Predictions of a model fitted to DFT:

BaBr2Cl2F6 (space group I-4); ML-r2SCAN and HSE06; ε(0): 9.2
NbRuSb(110) (F-43m) on PbTe(111) (Fm-3m); ML-r2SCAN+rVV10 (remark: this method failed a lab check); W_sep: 1.39 J/m^2
BaSiF6(10-10) (R-3m) on NiGe(001) (Pnma); ML-r2SCAN+rVV10 (remark: this method failed a lab check); W_sep: 0.39 J/m^2
Pd (space group Fm-3m), dilute Al solute; ML-DFT (r2SCAN); solution enthalpy referenced to the pure solute element: -2.68 eV
MgZrS2 (space group P63/mmc); ML-DD-RSH-CAM with spin-orbit coupling; estimated band gap: 0.76 eV
TaGa9Pt2 (space group P-6m2); ML-DFT (r2SCAN); bulk modulus B: 113 GPa
RbAg2TcCl8 (space group P-1); ML-r2SCAN+rVV10; E_form: -1.07 eV/atom
Zn2TiO4 (space group P42/ncm); ML-G0W0 with spin-orbit coupling; estimated band gap: 4.09 eV
SrNb4ZnO12 (space group Imm2); ML-DFT (r2SCAN); E_form: -2.85 eV/atom
junction between In0.6875Al0.25Ga0.0625As and InAsSb (Sb content 18.75%) (substrate: InAs(110)); ML-HSE06+SOC (remark: this method failed a lab check); hole barrier from the first layer into the second layer: -0.30 eV
AlN(10-10) (P63mc)/AgLaOS(001) (P4/nmm) interface, fit 2; ML-r2SCAN+rVV10 with HSE06 band edges; hole barrier from the film into the substrate: -1.36 eV
RbAgZrSe3 (space group P21/m), neutral V_Zr defect, μ_Zr at the Zr-rich limit; ML-r2SCAN+rVV10; ΔEf: 6.29 eV
melt-quenched amorphous silicon yttrium magnesium aluminum oxynitride (Si0.51Y0.19Mg0.18Al0.12O0.276N0.926); ML-r2SCAN+rVV10 (remark: a learned potential made the glass); density: 3.52 g/cm^3
Pd(001)/Mo2N(100); ML-r2SCAN+rVV10 (remark: this method failed a lab check); W_sep: 3.79 J/m^2
Mg6Sn2Ge (space group Pba2); ML-DFT (r2SCAN); bulk modulus B: 47.8 GPa
AlCr2Pd (space group P2); ML-hybrid DFT (HSE06); estimated band gap: 0.00 eV
Bi2Te3 (space group Cc), (010) face, from the bulk band edges; ML-r2SCAN+rVV10; valence band maximum below the vacuum level: 4.97 eV
LiPbI3 (space group R-3); ML-hybrid DFT (HSE06); estimated band gap: 3.38 eV
Tl5Nb2S4Cl9 (space group Immm); ML-r2SCAN+rVV10; valence-band hole effective mass: 2.13 m0
melt-quenched amorphous Te0.66Se0.18As0.16; ML-r2SCAN+rVV10 (remark: a learned potential made the glass); modulus of elasticity: 18.1 GPa
FeIrGa (space group P-62m), (30-32) surface; ML-DFT (r2SCAN); surface energy σ: 1.76 J/m^2
TiSi2(111) (Fddd) on InAs(100) (F-43m); ML-r2SCAN+rVV10 (remark: this method failed a lab check); W_sep: 1.41 J/m^2
melt-quenched amorphous Hf0.34Ba0.33Si0.24Al0.09O1.62; ML-DFT (r2SCAN) (remark: a learned potential made the glass); static relative permittivity: 12.1
POF (space group P212121); ML-r2SCAN+D4; estimated band gap: 3.89 eV